Machine-learning estimates, not calculations

compound	theory	remark	work of separation [J/m²]
cubic Pt (100)/tetragonal TaP (001)	surrogate r²SCAN+rVV10	-	6.06
Fm-3m Pt(111) on P-3m1 BaMg2P2(0001)	surrogate r²SCAN+rVV10	this method failed a lab check: work of separation	2.51
TaN-terminated TaN (11−21) (ε-TaN type) with a Pt (111) overlayer	surrogate r²SCAN+rVV10	this method has passed no lab check, and failed one on pairs that react	3.84
Pt(111) on Pd2Si(0001) (Fe2P structure)	surrogate r²SCAN+rVV10	this method has passed no lab check, and failed one on pairs that react	3.52
cubic Ti3AlC (110)/tetragonal Co2B (110)	surrogate r²SCAN+rVV10	-	5.01
orthorhombic perovskite-structured LaScO3 (100) with a Hf (0001) overlayer	surrogate r²SCAN+rVV10	this method failed a lab check: a work of adhesion's change between two substrates	2.19
Pm-3n W(110) on Pm-3m ScAl3(110)	surrogate r²SCAN+rVV10	-	4.18
hexagonal Hf5Si3 (10-10)/orthorhombic TlI (001)	surrogate r²SCAN+rVV10	this method failed a lab check: work of separation	1.4
tetragonal MnGa (001)/orthorhombic SrHfO3 (001)	surrogate r²SCAN+rVV10	this method failed a lab check: work of separation	1.63
Fm-3m ThGe(100) on Fd-3m LaNi2(111)	surrogate r²SCAN+rVV10	-	1.99
C2/m CuAl(001) on Fd-3m LaMg2(100)	surrogate r²SCAN+rVV10	-	2.81
hexagonal Hf3Al3C5 (0001)/cubic CuS2 (110)	surrogate r²SCAN+rVV10	-	2.63
rhombohedral La4Ti3O12 (01-12)/orthorhombic PdF4 (010)	surrogate r²SCAN+rVV10	-	1.79
cubic AlAs (100)/tetragonal HfO2 (001)	surrogate r²SCAN+rVV10	-	1.44
rhombohedral Ba2NF (10-14)/tetragonal Th2N2Te (102)	surrogate r²SCAN+rVV10	-	1.23
Cmcm YGe3(021) on Fd-3m ZrW2(110)	surrogate r²SCAN+rVV10	-	3.96
hexagonal YB2 (11-20)/rhombohedral Ni3S2 (10-11)	surrogate r²SCAN+rVV10	-	2.36
Cmcm V2B3(010) on P4/nmm TmOI(001)	surrogate r²SCAN+rVV10	this method failed a lab check: work of separation	0.86
hexagonal MoP (10-11)/tetragonal AgLaOS (001)	surrogate r²SCAN+rVV10	this method failed a lab check: work of separation	1.92
cubic PdSb2 (111)/hexagonal C (0001)	surrogate r²SCAN+rVV10	-	0.56
Nb(110) on Al-ended Ti3AlC2(0001) (312 MAX structure)	surrogate r²SCAN+rVV10	this method has passed no lab check, and failed one on pairs that react	3.93
cubic Mg2Sn (110)/tetragonal BaAu2O4 (112)	surrogate r²SCAN+rVV10	-	3.69
cubic ErSb (100)/cubic TbNiSb (110)	surrogate r²SCAN+rVV10	this method failed a lab check: work of separation	1.53
SiC (100) (F-43m)/cubic InP (110)	surrogate r²SCAN+rVV10	-	2.97
cubic LaPb3 (110)/cubic GaAs (110)	surrogate r²SCAN+rVV10	this method failed a lab check: work of separation	0.96
orthorhombic GaO2H (100)/trigonal BaMg2P2 (0001)	surrogate r²SCAN+rVV10	-	0.72
rock salt-structured KCl (110) with a NiAl (110) overlayer	surrogate r²SCAN+rVV10	this method failed a lab check: a work of adhesion's change between two substrates	0.39
P42/nmc HfO2(001) on Pca21 ZrO2(100)	surrogate r²SCAN+rVV10	-	3.69
I-42m Cu2CdSnTe4(001) on Fm-3m MgSe(100)	surrogate r²SCAN+rVV10	-	0.35
P4/mmm TiAl(101) on Imm2 Cu2GeTe3(121)	surrogate r²SCAN+rVV10	-	1.99
Pm-3m YAg(100) on Pm-3m HoTl(100)	surrogate r²SCAN+rVV10	-	2.8
cubic RuAl (100)/cubic NdCd (110)	surrogate r²SCAN+rVV10	-	4.15